Note: every value here is a machine-learned estimate of the named method's result; none was calculated or measured. Some random noise has been added.

If you need the binding energy (separated minus paired, all defects neutral) for SiGe, ordered as zinc blende (the real alloy is random) containing a single C interstitial and B at a site normally held by Ge as nearest neighbours, ML-predicted HSE06 gives 2.0 eV.
For a system consisting of Si containing interstitial Cu attached to a cluster of one In substituted next to a vacancy, the ML-predicted HSE06 capture energy (drop in energy on adding one neutral interstitial to the neutral cluster) is 2.6 eV.
For the relaxed work of adhesion of a layer of Ag(001) on a substrate of tetragonal zirconia-type ZrO2(001) with an amount of B equivalent to 1.12 ML sandwiched between them (remark: this method failed a lab check: a work of adhesion's change between two substrates), ML-predicted r2SCAN+rVV10 yields 1.2 J/m2.
The value we adopt for the ML-predicted r2SCAN+rVV10 relaxed work of separation (impurity left on the energetically preferred surface) of Cu(111) on Si-ended La2SiO5(010) (X1 oxyorthosilicate structure) with B at 12.9 atoms per nm² where the two meet (remark: this method failed a lab check: a work of adhesion's change between two substrates) is about 1.04 J/m2.
Estimated full dissociation energy (cost of separating the cluster into a vacancy and individual dopants, all neutral) for the Bi2V cluster in Si (Fd-3m) (ML-predicted HSE06): 3.8 eV.
The ML-predicted r2SCAN functional places the segregation energy per atom (most stable interface position minus a position inside the semiconductor) for the Pt_i defect at the ZrGe/Si(111) interface (remark: an idealized interface) at about -2.1 eV.
As for a single C interstitial located at the Ge(111)/Yb3Ge5 boundary (remark: an idealized interface), the interfacial dopant segregation energy with ML-predicted r2SCAN comes out at -2.8 eV.
The ML-predicted r2SCAN functional places the dopant segregation energy (positive if the dopant prefers the semiconductor interior to every interface site) for an extra Mn atom between lattice sites where TiAl meets SiGe(110) (remark: an idealized interface) at -2.3 eV.
The ML-predicted r2SCAN+rVV10 result for the relaxed film-substrate work of separation of a film of Ba(110) on bixbyite-type Sc2O3(110) with 0.88 ML of F at the interface (remark: this method failed a lab check: a work of adhesion's change between two substrates) is 1.29 J/m².
The value we adopt for the ML-predicted r2SCAN dopant segregation energy (best interface site relative to the semiconductor interior, negative if the interface is preferred) of an extra Ta atom between lattice sites at the Si(111) face beneath a layer of VGe2 (remark: an idealized interface) is -2.46 eV.
Based on ML-predicted HSE06, the binding energy of the added interstitial for an interstitial Cr atom bound to the Sn3V cluster in Si (remark: all defects neutral) is estimated at 1.95 eV.
Note on an interface between Sb and Si(110) containing interstitial Pt (remark: an idealized interface): solute segregation energy (energy with the dopant at its preferred interface site less that with it in the semiconductor) with ML-predicted r2SCAN is -1.7 eV.
According to ML-predicted HSE06, the association energy (energy released on pairing, with all species neutral) for germanium containing an extra F atom between lattice sites and one Sr atom in place of a host Ge atom as nearest neighbours equals about 1.8 eV.
With the ML-predicted r2SCAN+rVV10 functional, the impurity-modified work of separation for Rh(111) on La2SiO5(100) (X1 oxyorthosilicate structure) with 6.7 atoms of Al per square nanometre where the two meet (remark: this method failed a lab check: a work of adhesion's change between two substrates) works out to 1.3 J/m².
[ML-predicted HSE06] The binding energy (separated minus paired, all defects neutral) for a complex of substitutional Li on the Ge site and interstitial Ag at nearest-neighbour separation in rutile GeO2 is 5.4 eV.
